Estimates from a network trained on simulations for materials that may not exist (not calculations):

[ML-DFT (r2SCAN)] Mn6ZnAl5 (space group Cmmm, orthorhombic): formation energy from the elements = -0.3 eV per atom
[ML-hybrid DFT (HSE06)] glassy Ge19.8Al11.2Y5O64 (remark: a learned potential made the glass): estimated electronic gap counting tail states = 4.8 eV
[ML-r²SCAN+U+rVV10] VOF2 (space group Immm): shear modulus of elasticity = 54 GPa
[ML-DFT (r2SCAN)] LaSb3Te6 (space group P21/m, monoclinic), (001) facet: IP = 5.2 eV